- Ti3Pd5/Ga2AsSb(001) metal-semiconductor junction: ML-r²SCAN interfacial energy σ 0.26 J m-2
- RhGa/AlN(000-1) metal-semiconductor junction: ML-r²SCAN interfacial energy σ 2.19 J m-2